Machine-learning estimates, not calculations

cadmium diphosphide (110) [Pna2₁] with a Ti₃Ge(101) [I4̄] overlayer was studied in estimated r²SCAN+rVV10 (remark: this method failed a lab check: work of separation), where its interface separation energy equals 2.55 J/m². Within estimated r²SCAN+rVV10, V₂GaC(0001) [P6₃/mmc] with a Ti₈C₅(0001) [R3̄m] overlayer is found to have an interface separation energy of 6.31 J/m². tantalum disilicide (0001) [P6₄22] with a PtSn(101̄0) [P6₃/mmc] overlayer was studied in estimated r²SCAN+rVV10, where its interface separation energy equals 2.07 J/m². Within estimated r²SCAN+rVV10, Cmcm Hf3AlN(010) on Pm-3m Sc3InN(110) is found to have an interface separation energy of 2.61 J/m². Within estimated r²SCAN+rVV10, a cerium(111)/tetragonal zirconia-type hafnium oxide (101) stack (remark: this method failed a lab check: a work of adhesion's change between two substrates) is found to have a work of interfacial separation per unit area of 1.73 J/m². Within estimated r²SCAN+rVV10, BaNbO₃(110) [Pm3̄m] with a molybdenum disilicide (001) [I4/mmm] overlayer is found to have an interface separation energy of 1.68 J/m². sodium(110) [Im3̄m] with a Ru₂B₃(101̄0) [P6₃/mmc] overlayer was studied in estimated r²SCAN+rVV10, where its interface separation energy equals 1.7 J/m². Within estimated r²SCAN+rVV10, indium(I) iodide (010) [Cmcm] with a gallium oxide (100) [C2/m] overlayer is found to have an interface separation energy of 0.39 J/m². Within estimated r²SCAN+rVV10, ScPt₃(111) [Pm3̄m] with a niobium ditelluride (201̄) [C2/m] overlayer is found to have an interface separation energy of 1.59 J/m². Within estimated r²SCAN+rVV10, Fm-3m Ag(111) on P63/mmc Co(10-10) is found to have an interface separation energy of 2.74 J/m². Within estimated r²SCAN+rVV10, tungsten disilicide (001) [I4/mmm] with a tungsten(110) [Im3̄m] overlayer is found to have an interface separation energy of 4.84 J/m². MgCu₂(110) [Fd3̄m] with a LiPd(101̄1) [P6̄m2] overlayer was studied in estimated r²SCAN+rVV10, where its interface separation energy equals 2.47 J/m². LaCuO₃(112̄0) [R3̄c] with a TiRu(110) [Pm3̄m] overlayer was studied in estimated r²SCAN+rVV10, where its interface separation energy equals 5.19 J/m². Within estimated r²SCAN+rVV10, I-42d AgInS2(101) on I-42d MgGeP2(101) is found to have an interface separation energy of 1.26 J/m². NbPd₃(101) [I4/mmm] with a LaRh₂(110) [Fd3̄m] overlayer was studied in estimated r²SCAN+rVV10, where its interface separation energy equals 4.13 J/m². gold(111) [Fm3̄m] with a diiridium phosphide (100) [Fm3̄m] overlayer was studied in estimated r²SCAN+rVV10, where its interface separation energy equals 3.14 J/m². Within estimated r²SCAN+rVV10, cesium fluoride (110) [Fm3̄m] with a V₃B₂(201) [P4/mbm] overlayer (remark: this method failed a lab check: work of separation) is found to have an interface separation energy of 0.95 J/m². Within estimated r²SCAN+rVV10, zirconium silicate (110) [I4₁/amd] with a molybdenum(110) [Im3̄m] overlayer (remark: this method failed a lab check: work of separation) is found to have an interface separation energy of 1.65 J/m². Within estimated r²SCAN+rVV10, barium titanate (100) [Amm2] with a PtCoO₂(0001) [R3̄m] overlayer (remark: this method failed a lab check: work of separation) is found to have an interface separation energy of 2.99 J/m². Hf(0001) on VC(110) (rock salt structure) was studied in estimated r²SCAN+rVV10 (remark: this method has passed no lab check, and failed one on pairs that react), where its work of interfacial separation per unit area equals 5.9 J/m². a zinc(0001)/vanadium nitride (110) stack was studied in estimated r²SCAN+rVV10 (remark: this method has passed no lab check, and failed one on pairs that react), where its work of interfacial separation per unit area equals 2.11 J/m². Fm-3m HfB12(110) on F-43m InP(110) was studied in estimated r²SCAN+rVV10 (remark: this method failed a lab check: work of separation), where its interface separation energy equals 2.23 J/m². Within estimated r²SCAN+rVV10, PtTe(0001) [R3̄m] with a nickel germanide (011) [Pnma] overlayer is found to have an interface separation energy of 0.92 J/m². Pm-3n Cr3Si(100) on P42/ncm AuI(001) was studied in estimated r²SCAN+rVV10 (remark: this method failed a lab check: work of separation), where its interface separation energy equals 1.24 J/m².